Neural-network predictions for materials that may not exist.

Compound & Symmetry & Theory & Result \\
\hline
YCu$_{2}$Ag$_{2}$Au & P2$_{1}$ & ML-r2SCAN meta-GGA & ω$_{p}$ 4.4 eV \\
V$_{3}$CuC$_{2}$ & P6$_{3}$/mmc & ML-r2SCAN meta-GGA & ω$_{p}$ 3.1 eV \\
Mg$_{2}$Nb$_{2}$Rh & I4/mmm & ML-r2SCAN meta-GGA & ω$_{p}$ 4.2 eV \\
ScTiCu$_{4}$Zn$_{2}$ & F222 & ML-r2SCAN meta-GGA & ω$_{p}$ 3.6 eV \\
TiV$_{4}$Al & Cmmm & ML-r2SCAN meta-GGA & ω$_{p}$ 2.4 eV \\
Mg8RhAg2 & C2/m & ML-r2SCAN meta-GGA & ω$_{p}$ 5.7 eV \\
Mn$_{2}$Pd$_{6}$Cu & R$\bar{3}$m & ML-r2SCAN, from the Fermi surface & average plasma frequency 4.1 eV \\
NaTi$_{4}$S$_{8}$ & P2/m & ML-r2SCAN meta-GGA & ω$_{p}$ 2.1 eV \\
Hf$_{6}$Al$_{3}$Co$_{6}$Pd & P4/mbm & ML-r2SCAN meta-GGA & ω$_{p}$ 2.3 eV \\
Nb3MoCrSiB2 & Fmm2 & ML-r2SCAN meta-GGA & ω$_{p}$ 2.9 eV \\
Ca$_{2}$Pt$_{3}$CuTi$_{4}$ & P$\bar{4}$m2 & ML-r2SCAN meta-GGA & ω$_{p}$ 2.6 eV \\
MgNb$_{2}$Ir$_{3}$ & P$\bar{1}$ & ML-r2SCAN meta-GGA & ω$_{p}$ 3.6 eV \\
Cu$_{2}$PoO & P$\bar{4}$m2 & ML-r2SCAN+rVV10, from the Fermi surface & average plasma frequency 4.1 eV \\
SrNi$_{5}$In & R$\bar{3}$m & ML-r2SCAN meta-GGA & ω$_{p}$ 3.1 eV \\
Ba$_{3}$Pd$_{9}$Ga$_{2}$ & Immm & ML-r2SCAN meta-GGA & ω$_{p}$ 2.9 eV \\
ScAlVCu4Ge & I41/amd & ML-r2SCAN, from the Fermi surface & average plasma frequency 3.1 eV \\
NiPt$_{2}$Au & R$\bar{3}$m & ML-r2SCAN meta-GGA & ω$_{p}$ 6.7 eV \\
Ta$_{12}$VAl$_{3}$ & Cmmm & ML-r2SCAN meta-GGA & ω$_{p}$ 2.9 eV \\
ZrTi$_{3}$Co$_{3}$ & P3m1 & ML-r2SCAN meta-GGA & ω$_{p}$ 2.2 eV \\
NiIr$_{2}$O$_{5}$ & Pnma & ML-r2SCAN+U & ω$_{p}$ 1.5 eV \\
Te$_{4}$Pd$_{15}$Rh$_{2}$ & Pn$\bar{3}$m & ML-r2SCAN meta-GGA & ω$_{p}$ 2.7 eV \\
Y$_{3}$Hf$_{3}$Rh$_{2}$N$_{2}$ & Ama2 & ML-r2SCAN meta-GGA & ω$_{p}$ 2.6 eV \\
SrTiRuP$_{2}$ & I$\bar{4}$m2 & ML-r2SCAN meta-GGA & ω$_{p}$ 3.0 eV \\
Pt2GaBi & P21/m & ML-r2SCAN meta-GGA & ω$_{p}$ 5.7 eV \\
La$_{6}$InBW$_{2}$Au & P4mm & ML-r2SCAN meta-GGA & ω$_{p}$ 2.8 eV \\
ordered LaGe$_{0.5}$Si$_{0.5}$ & C2/m & ML-r2SCAN meta-GGA & ω$_{p}$ 2.6 eV \\
CuAl$_{2}$In$_{2}$ & C2/c & ML-r2SCAN meta-GGA & ω$_{p}$ 6.9 eV \\
Ba$_{7}$Sr$_{2}$Sc$_{5}$Rh$_{6}$Au & Immm & ML-r2SCAN meta-GGA & ω$_{p}$ 1.9 eV \\
Ni$_{3}$CuGa$_{2}$ & P4/mmm & ML-r2SCAN meta-GGA & ω$_{p}$ 5.9 eV \\
MgCuSi2P4 & I-4 & ML-r2SCAN meta-GGA & ω$_{p}$ 2.6 eV \\
Ca2MgCu3Au4 & P-4m2 & ML-r2SCAN meta-GGA & ω$_{p}$ 5.3 eV \\
SmMn$_{4}$Al$_{8}$ & I4/mmm & ML-r2SCAN meta-GGA & ω$_{p}$ 2.6 eV \\